Approximate values from a learned model for real and hypothetical materials

When Al1 Li2 O12 Ta2 Tl3 (I4_1/acd, #142) is calculated with ML-hybrid DFT (HSE06), the predicted VBM–CBM gap is 2.6 eV.

When the CaO(001) (rock salt structure)/Os(0001) interface is calculated with ML-r²SCAN+rVV10 with HSE06 band edges, the Schottky barrier height for electrons is 3.0 eV.

When a neutral vacant oxygen site (Va_{O}) in Ba2 O8 Ti3 (C2/m, #12) (O-rich conditions) is calculated with ML-DFT (r2SCAN), the defect formation enthalpy ΔHf is 5.6 eV.

We ran ML-DFT (PBEsol) on Ta1 Tc1 Ti2 (Fm-3m, #225) and found that its bulk modulus B0 is 185 GPa.

We ran an ML model of a dielectric-dependent hybrid + SOC on the junction between LaAl0.5Y0.5O3 and Sr0.5Ca0.5Zr0.25Sn0.75O3 on a (001) Sr0.5Ca0.5Zr0.25Ti0.75O3 substrate (remark: this method failed a lab check) and found that its conduction-band offset (second layer minus the first layer) is -1.7 eV.

We ran ML-DFT (r2SCAN) on PdSn on AlN(000-1) and found that its interface energy E_int is 2.2 J/m^2.

When bilayer Hf2PTe2 is calculated with ML-r²SCAN+rVV10 (remark: this method failed a lab check), the work of separation is 0.36 J/m^2.

When ordered Ba0.5Ca0.5V2N4 (P-31m, #162) is calculated with ML-DFT (r2SCAN), the directionally averaged lattice thermal conductivity κl at 300 K for a monoisotopic composition (Peierls–Boltzmann equation, r2SCAN) is 7 W/m·K.

We ran ML-r²SCAN with HSE06 band edges on a substitutional aluminum impurity at the beryllium site (Al_{Be}) in ordered BeGeAs0.5P1.5 (C2, #5) (remark: further charges may be stable) and found that its ε(+/0) − Ev is 1.4 eV.

When Cs5K5I2Br2O3 (P-1) is calculated with ML-DFT (r2SCAN) (remark: without LO-TO splitting), the top zone-centre optical mode is 346 cm-1.

When As5 P2 Pr4 V12 (C2/m, #12) is calculated with ML-DFT (r2SCAN), the electrical resistivity at 300 K is 118 micro-ohm cm.

We ran ML-DFT (r2SCAN) on yttrium in iridium at 800 K and found that its free energy of grain boundary segregation is -1.4 eV.